ML estimates for known or invented materials (not calculations).

Compound; Symmetry; Theory; Birefringence Δn at 589 nm
Ag2PdAuF6; P-1; ML-r2SCAN shifted to the HSE06 gap; 0.8
K2MnF6; P2_1/c; ML-r2SCAN+U+rVV10 shifted to the HSE06 gap; 0.007
SrCaMg3Te4Se; P-6m2; ML-r2SCAN+rVV10 shifted to the HSE06 gap; 0.04
Be4(Si2S6)3; C2/m; ML-r2SCAN+rVV10 shifted to the HSE06 gap; 0.20
N9H9Cl3; P-1; ML-r2SCAN+rVV10 shifted to the HSE06 gap; 0.3
Rb3Li2PdF9; P21/m; ML-r2SCAN shifted to the HSE06 gap; 0.011
GeO(SeO3); Pnma; ML-r2SCAN shifted to the HSE06 gap; 0.10
CsAsS3; C2/m; ML-r2SCAN+rVV10 shifted to the HSE06 gap; 0.4
MnInCuF6; P312; ML-r2SCAN+U shifted to the HSE06 gap; 0.04
KLi2CeSb2; P-3m1; ML-r2SCAN+rVV10 shifted to the HSE06 gap; 0.4
NaYCl4; C2/m; ML-r2SCAN+rVV10 shifted to the HSE06 gap; 0.07
GaAu3O6; C2/m; ML-r2SCAN+rVV10 shifted to the HSE06 gap; 0.7
Cs2LaTlBr6; P2_1/c; ML-r2SCAN+rVV10 shifted to the HSE06 gap; 0.013
Rb3Ac2AuS4; P-1; ML-r2SCAN shifted to the HSE06 gap; 0.3
LaAgSbF; P4/nmm; ML-r2SCAN shifted to the HSE06 gap; 0.5
ordered Cs6.5Rb0.5Zr2PO4F12; P2_1/c; ML-r2SCAN shifted to the HSE06 gap; 0.020
K3LiMoO6; R-3c; ML-r2SCAN shifted to the HSE06 gap; 0.05
Rb3TiH6; Aem2; ML-r2SCAN+U shifted to the HSE06 gap; 0.09
Rb6CaCl8; P-1; ML-r2SCAN+rVV10 shifted to the HSE06 gap; 0.0019
Ba2SrTiCdS20; Imma; ML-r2SCAN shifted to the HSE06 gap; 0.3
Rb3Ba2NiF9; P-3m1; ML-r2SCAN+U shifted to the HSE06 gap; 0.0023
MgMnF5; P2_1/c; ML-r2SCAN+U+rVV10 shifted to the HSE06 gap; 0.09
Hf2Fe2Ag2SbAsS9; P-1; ML-r2SCAN shifted to the HSE06 gap; 0.8
MgSn2Sb2; P1; ML-r2SCAN shifted to the HSE06 gap + SOC; 0.7